{"formula": "Mg2Rh2In3", "sg": "C2/m", "xc": "ML-r2SCAN", "heat of formation [eV atom⁻¹]": -0.43}
{"formula": "tetragonal KAlF4(001)/tetragonal Ba3In2O6(001) stack", "xc": "ML-r2SCAN+rVV10 with HSE06 band edges", "VBM of KAlF4 relative to Ba3In2O6 [eV]": -3.86}